1. Y0.6Si0.4O1.411N0.192 glass: ML-DFT (r2SCAN) (remark: a learned potential made the glass) formation energy -3.23 eV/atom